Estimated by a model fitted to DFT

Compound & Symmetry & System & Functional & Remark & Result \\
\hline
monoclinic HfO2 & - & Ca_Hf-N_i complex & ML-HSE06 & - & binding energy of the complex formed via Ca_Hf(-2) + N_i(+2) → Ca_Hf–N_i(0) 1.7 eV \\
Cu & Fm-3m & Br migration by the vacancy mechanism, fcc, on Cu's site, paired with a vacancy of Cu & ML-r2SCAN & - & long-range migration barrier 0.82 eV \\
wurtzite ZnO & - & single Ge atom replacing Zn immediately neighbouring the Hf_Zn substitutional defect & ML-estimated HSE06 & - & energy lowering upon pairing, Ge_Zn(0) + Hf_Zn(+2) → Ge_Zn–Hf_Zn(+2) 0.23 eV \\
WS2 & - & interstitial P atoms with charge +1, bulk 2H & ML-r2SCAN & - & diffusion barrier 0.97 eV \\
GaN & - & As(Ga) diffusing via V(Ga), q = -1, wurtzite & surrogate HSE06 & - & migration barrier 3.05 eV \\
wurtzite AlN & - & Y on Al's site next to interstitial Al & ML-HSE06 & - & fixed-charge binding energy for Y_Al(0) + Al_i(-1) → Y_Al–Al_i(-1) 0.88 eV \\
diamond-cubic Ge & Fd-3m & first-neighbour pair formed by the F interstitial and an interstitial Be atom & surrogate HSE06 & - & binding energy (positive if they attract) (Fermi level at mid-gap) 1.07 eV \\
zinc-blende GaP & F-43m & yttrium atom occupying a gallium site paired with interstitial nickel & ML-HSE06 & - & neutral-state association energy 0.18 eV \\
cubic In2O3 & - & Te_O substitution beside sodium replacing an indium atom & estimated HSE06 & - & complex binding energy for total charge +4 5.04 eV \\
bulk hexagonal BN & - & tantalum in place of one boron atom beside substitutional sulfur on the nitrogen sublattice & ML-predicted HSE06 & shallow levels aren't counted & position of the +1/0 level above the VBM 3.72 eV \\
zincblende Si0.5Ge0.5 & F-43m & vanadium-on-Ge substitution paired with a vanadium-on-Ge substitution, an ordered alloy & ML-estimated DFT-HSE06 & - & binding energy (energy cost of separating the pair) for vanadium_Ge[1−] + vanadium_Ge[1−] ⇌ (vanadium_Ge–vanadium_Ge)[2−] -0.14 eV \\
monoclinic Ga2O3 & - & P on Ga's site next to Sr on Ga's site & estimated HSE06 & - & E_B (neutral) 3.47 eV \\
alpha-SnO & P4/nmm & nearest-neighbor pair of substitutional nitrogen on the oxygen sublattice and a N_O substitution & ML-predicted HSE06 & - & energy gain upon N_O(-1) + N_O(-1) + h⁺ → N_O–N_O(-1) 0.22 eV \\
rutile GeO2 & - & nearest-neighbor pair of Ni substituting for Ge and As substituting for Ge & ML-predicted HSE06 & shallow levels aren't counted & 0/-1 level relative to the VBM 1.43 eV \\
4H-SiC & P63mc & Cl on C's site next to O on C's site & ML-estimated HSE06 & - & binding energy associated with Cl_C(+2) + O_C(+1) → Cl_C–O_C(+3) 0.76 eV \\
In0.5Ga0.5As, with In and Ga in alternate (001) planes (the real alloy is mostly random) & - & Be on the In sublattice paired with an interstitial O atom at nearest-neighbour distance & ML-predicted HSE06 & - & binding energy (positive if they attract) (Be_In(-1) + O_i(0) → Be_In–O_i(-1)) 0.45 eV \\